# Estimates from a network trained on simulations for known or invented materials

With ML-HSE06 hybrid DFT, we obtain for antisite S on the Ag sublattice (S_Ag) in AgZnGaS3 in P63/m (remark: further charges may be stable) a (1+/0) charge transition level above the VBM of 0.6 eV.

With ML-HSE06 hybrid DFT, we obtain for a F-for-O substitution (F_O) in silver aluminum oxide in Pna21 (remark: further charges may be stable) a (1+/0) charge transition level above the VBM of 2.4 eV.

Calculations on Zr vacancy in Zr3TiO8 in I-42m with ML-HSE06 hybrid DFT (remark: further charges may be stable) yield a (1+/0) charge transition level above the VBM of 1.6 eV.

Calculations on a Sm-for-Zr substitution (Sm_Zr) in BZO in Pm-3m with ML-HSE06 hybrid DFT (remark: further charges may be stable; 4f levels left out) yield a (1+/0) charge transition level above the VBM of 0.4 eV.